Crystal; Symmetry; System; Functional; Remark; Charge-state transition level (+1/0) referenced to the VBM [eV]
BaRh2O(BO3)2; R32, No. 155; Ni substituting for Rh; ML-r2SCAN with HSE06 band edges; further charges may be stable; 0.52
strontium carbonate; Pmmn, No. 59; N substituting for O; ML-r2SCAN with HSE06 band edges; further charges may be stable; 0.66
SrPTe3; P2_1/c, No. 14; N substituting for P; ML-r2SCAN+rVV10 with HSE06 band edges; further charges may be stable; 0.30
MgZnO2; P3m1, No. 156; Al substituting for Zn; ML-hybrid DFT (HSE06); further charges may be stable; 3.49
Ca6PN2I3; C2/m, No. 12; vacancy on the P sublattice; ML-r2SCAN with HSE06 band edges; further charges may be stable; 2.59
BeSiAs2; P-4m2, No. 115; vacancy on the As sublattice; ML-DD-RSH-CAM; further charges may be stable; 0.71
Tb3CuSnS7; P63; Sb on Sn's site; ML-hybrid DFT (HSE06); "further charges may be stable; 4f levels left out"; 1.32
Ba2Ca2Sn3O10; Cmce; O vacancy; ML-DD-RSH-CAM; further charges may be stable; 3.97
Cu2CdGeTe4; I-42m; In on Cd's site; ML-hybrid DFT (HSE06); further charges may be stable; 0.69
tricalcium tungstate; R3, No. 146; W-on-Ca antisite; ML-hybrid DFT (HSE06); further charges may be stable; 4.40
Cu2HgGeSeS3; Cm, No. 8; Mg substituting for Cu; ML-hybrid DFT (HSE06); further charges may be stable; 0.91
CdGa2SiAs4; I-42m; As vacancy; ML-DD-RSH-CAM; further charges may be stable; 0.79